# Approximate values from a learned model for materials that may not exist (not first-principles results)

GeO(SO4) in C2/c | ML-HSE06 with spin-orbit coupling where it matters, over all directions | average electron effective mass: 0.6 m_0
Y4Mg15Co7Au7N10 in P1 | ML-r2SCAN meta-GGA | ΔH_f: -0.7 eV/atom
Sr2Co3Cu3O8 in R32, at 300 K | ML-r2SCAN meta-GGA | lattice contribution to thermal conductivity in the isotopically pure limit: 2.3 W m⁻¹ K⁻¹
scandium niobate in I41md | ML-r2SCAN, quasi-harmonic to first order | direction-averaged linear expansion coefficient α_L(300 K) computed with the r2SCAN functional: 6 10⁻⁶/K
LiIrGaAl in F-43m | ML-r2SCAN meta-GGA | estimated band-gap energy: 0.0 eV
Be4B on ZnO(10-10) | ML-r2SCAN with HSE06 band edges (remark: this method failed a lab check) | electron injection barrier: -0.4 eV
interface of AlSb with AlGaSb (75% Al) on AlAs0.55Sb0.45(001) | ML-HSE06+SOC (remark: this method failed a lab check) | CBO (Al0.75Ga0.25Sb relative to AlSb): 0.0 eV
KLaSiTe4 in P21 | ML-r2SCAN+rVV10 | average electron effective mass: 0.8 m_0
K2CuFeF6 in Fm-3m | ML-r2SCAN, quasi-harmonic to first order | direction-averaged linear expansion coefficient α_L(300 K) computed with the r2SCAN functional: 24 10⁻⁶/K
MgScAlPt2 in P-1 | ML-r2SCAN meta-GGA | electrical resistivity at 300 K: 30 uOhm cm
Co3RuPd2 in P-3m1 | ML-r2SCAN meta-GGA | ΔH_f: 0.1 eV/atom
P21/m ZrSe3(001) on P-3m1 SrMg2As2(0001), fit 3 | ML-r2SCAN+rVV10 (remark: this method failed a lab check) | interfacial work of separation: 0.5 J/m2
interface of SrSnO3 with Ca0.5Pb0.5ZrO3 on KNb0.25Sb0.75O3(001) | an ML model of a dielectric-dependent hybrid+SOC (remark: this method failed a lab check) | VBO (SrSnO3 relative to Ca0.5Pb0.5ZrO3): -1.8 eV
rhombohedral Al2O3 (01-12) on a tetragonal HfH2 (101) substrate | ML-r2SCAN+rVV10 (remark: this method failed a lab check) | interfacial work of separation: 1.6 J/m2
amorphous Tm0.7La0.3O1.29N0.14–4H-SiC interface | ML-r2SCAN with hybrid band edges (remark: a learned potential made the glass; this method failed a lab check; 4f levels left out) | electron injection barrier: 0.1 eV
a-(Ta2O5)0.351(SiO2)0.392(TiO2)0.257 | ML-r2SCAN with HSE06's shift (remark: a learned potential made the glass; this method failed a lab check) | estimated Tauc band gap: 4.6 eV